LuNi [Pm3̄m] / ML-DFT-r2SCAN / spin polarisation of the current: 18 %
Al₅Ga₃Fe₄Os₂W₃ [Cmc2₁] / ML-DFT-r2SCAN / hyperbolic spectral bandwidth Δ(ħω): 0.000 eV
Mn₂Zn₅Fe₃Ni₅ [P6̄] / ML-DFT-r2SCAN / interband contribution to ε_2 at 0.75 eV: 37.7
BaZnMo₂O₇ [Ama2] / ML-DFT-r2SCAN / Poisson coefficient: 0.298